Predictions of a model fitted to DFT for materials that may not exist (not simulated directly):

ML-r2SCAN+U gives AlTi15O32 [Amm2] a heat of formation of -3.3 eV/atom.